Estimated by a model fitted to DFT

{"compound": "P6₂22 NbGe₂(10-10) on an Im-3m Cr(110) substrate", "method": "ML-predicted r2SCAN+rVV10", "separation work [J/m²]": 3.41}
{"compound": "I4/mmm Hf₃Te₂(001) on a P-6m2 NbN(10-11) substrate", "method": "ML-predicted r2SCAN+rVV10", "separation work [J/m²]": 1.62}
{"compound": "Fm-3m Pt(111) on an I4/mcm SrS₂(100) substrate", "method": "ML-predicted r2SCAN+rVV10", "remark": "this method failed a lab check: work of separation", "separation work [J/m²]": 1.89}
{"compound": "Fd-3m LuIr₂(111) on a P6₃mc PbI₂(0001) substrate", "method": "ML-predicted r2SCAN+rVV10", "remark": "this method failed a lab check: work of separation", "separation work [J/m²]": 0.97}
{"compound": "I4/mmm Sr₂ZnN₂(001) on a R-3m Bi₂Te₃(0001) substrate", "method": "ML-predicted r2SCAN+rVV10", "separation work [J/m²]": 0.56}
{"compound": "Fd-3m YRh2(110) on Pnma Ni3B(010)", "method": "ML-predicted r2SCAN+rVV10", "separation work [J/m²]": 4.11}
{"compound": "P63/mmc Zr(0001) on Fm-3m CaSe(100)", "method": "ML-predicted r2SCAN+rVV10", "remark": "this method failed a lab check: work of separation", "separation work [J/m²]": 1.15}
{"compound": "Im-3m Mo(100) on a R-3c TeO₃(01-12) substrate", "method": "ML-predicted r2SCAN+rVV10", "remark": "this method failed a lab check: work of separation", "separation work [J/m²]": 6.14}
{"compound": "I4/mcm Cr₅B₃(001) on a Pcca BiGaO₃(001) substrate", "method": "ML-predicted r2SCAN+rVV10", "remark": "this method failed a lab check: work of separation", "separation work [J/m²]": 2.66}
{"compound": "Cmcm Nb2B3(010) on Fm-3m CoSi2(110)", "method": "ML-predicted r2SCAN+rVV10", "separation work [J/m²]": 4.28}
{"compound": "I4/mmm Ba₂ZnN₂(001) on an I-42d AgAlS₂(101) substrate", "method": "ML-predicted r2SCAN+rVV10", "separation work [J/m²]": 1.02}
{"compound": "Fm-3m Ni(111) on a P6₃/mmc MoSe₂(0001) substrate", "method": "ML-predicted r2SCAN+rVV10", "remark": "this method failed a lab check: work of separation", "separation work [J/m²]": 1.46}
{"compound": "Fd-3m Si(111) on a C2/m Gd₃BiO₃(001) substrate", "method": "ML-predicted r2SCAN+rVV10", "separation work [J/m²]": 1.73}
{"compound": "P4/mmm CuAu(110) on a P6/mmm YSi₂(11-20) substrate", "method": "ML-predicted r2SCAN+rVV10", "separation work [J/m²]": 2.23}
{"compound": "Pnma FeB(001) on C2/m CuAl(001)", "method": "ML-predicted r2SCAN+rVV10", "separation work [J/m²]": 3.2}
{"compound": "P21/m TaSe3(001) on Fm-3m LaTe(100)", "method": "ML-predicted r2SCAN+rVV10", "separation work [J/m²]": 1.5}
{"compound": "P6₃/mmc Dy(10-10) on a P4₃2₁2 ZnP₂(001) substrate", "method": "ML-predicted r2SCAN+rVV10", "remark": "this method failed a lab check: work of separation", "separation work [J/m²]": 2.28}
{"compound": "I4₁/a SrMoO₄(001) on a P-3m1 Rb₂PtC₂(10-10) substrate", "method": "ML-predicted r2SCAN+rVV10", "separation work [J/m²]": 0.37}
{"compound": "P-31m Ta2N(11-2-1) on P-3m1 CaMg2Bi2(10-11)", "method": "ML-predicted r2SCAN+rVV10", "remark": "this method failed a lab check: work of separation", "separation work [J/m²]": 1.35}
{"compound": "Pm-3m PrB₆(111) on a P6₃/mmc AlTi₄N₃(0001) substrate", "method": "ML-predicted r2SCAN+rVV10", "separation work [J/m²]": 4.04}
{"compound": "Fm-3m Au(110) on a Cmcm Nb₂B₃(111) substrate", "method": "ML-predicted r2SCAN+rVV10", "separation work [J/m²]": 2.95}
{"compound": "R-3m PdCoO₂(01-12) on a Fm-3m CrN(100) substrate", "method": "ML-predicted r2SCAN+rVV10", "remark": "this method failed a lab check: work of separation", "separation work [J/m²]": 2.86}
{"compound": "P-6m2 MoC(10-10) on a P4/nmm LaOF(001) substrate", "method": "ML-predicted r2SCAN+rVV10", "remark": "this method failed a lab check: work of separation", "separation work [J/m²]": 0.8}
{"compound": "Fddd TiGe₂(001) on a P6₃/mmc Er(0001) substrate", "method": "ML-predicted r2SCAN+rVV10", "separation work [J/m²]": 2.99}
{"compound": "Ce(001) in contact with Ca-terminated CaSnO₃(010)", "method": "ML-predicted r2SCAN+rVV10", "remark": "this method failed a lab check: a work of adhesion's change between two substrates", "ideal work of separation (W_sep) [J/m²]": 1.65}
{"compound": "Al(111) on TiSi2(111) (C54 structure)", "method": "ML-predicted r2SCAN+rVV10", "remark": "this method has passed no lab check, and failed one on pairs that react", "ideal work of separation (W_sep) [J/m²]": 1.75}
{"compound": "Pm-3m YMg(110) on a Pm-3m HfIr₃(110) substrate", "method": "ML-predicted r2SCAN+rVV10", "separation work [J/m²]": 4.7}
{"compound": "Pnnm Zr₂Se(100) on a P2₁/m NbSe₃(10-1) substrate", "method": "ML-predicted r2SCAN+rVV10", "separation work [J/m²]": 1.65}
{"compound": "Fm-3m Ca(111) on a Pm-3m YbIn(100) substrate", "method": "ML-predicted r2SCAN+rVV10", "separation work [J/m²]": 1.89}
{"compound": "P6₃/mmc Ti₃SiC₂(0001) on a Cmcm ScGe₂(010) substrate", "method": "ML-predicted r2SCAN+rVV10", "separation work [J/m²]": 4.7}
{"compound": "Be(0001) on Ta-ended TaN(0001) (ε-TaN structure)", "method": "ML-predicted r2SCAN+rVV10", "remark": "this method has passed no lab check, and failed one on pairs that react", "ideal work of separation (W_sep) [J/m²]": 4.76}
{"compound": "Pm-3m ScAl₃(100) on a Pm-3m BaZrO₃(100) substrate", "method": "ML-predicted r2SCAN+rVV10", "remark": "this method failed a lab check: work of separation", "separation work [J/m²]": 1.96}